ML-r2SCAN predicts that largely disordered RuTl/a-ZrO2, with 4.5 O/nm² at the interface (remark: a learned potential made the glass) has a work of separation with slabs frozen at the interface geometry of 1.88 J/m2.

ML-r2SCAN gives Ta3Ni/a-ZrO2, with 2 O/nm² at the interface (remark: a learned potential made the glass) a work of separation with slabs frozen at the interface geometry of 3.71 J/m2.

ML-r2SCAN predicts that Hf3Rh/a-HfSiO4, with 2 O/nm² at the interface (remark: a learned potential made the glass) has a work of separation with slabs frozen at the interface geometry of 2.78 J/m2.

ML-r2SCAN predicts that largely disordered Al3Y/a-Al2O3, with 2 O/nm² at the interface (remark: a learned potential made the glass) has a work of separation with slabs frozen at the interface geometry of 2.43 J/m2.

ML-r2SCAN predicts that crystalline AlTc/a-HfO2, with 4.5 O/nm² at the interface (remark: a learned potential made the glass) has a work of separation with slabs frozen at the interface geometry of 3.00 J/m2.

ML-r2SCAN predicts that largely disordered Tl3Ti on amorphous HfSiO4 (remark: a learned potential made the glass) has a work of separation with slabs frozen at the interface geometry of 0.79 J/m2.

ML-r2SCAN predicts that largely disordered Zr3Rh/a-HfO2 (remark: a learned potential made the glass) has a work of separation with slabs frozen at the interface geometry of 3.86 J/m2.

ML-r2SCAN predicts that largely disordered Pb on amorphous HfSiO4 with 7 O/nm² between them (remark: a learned potential made the glass) has a work of separation with slabs frozen at the interface geometry of 2.02 J/m2.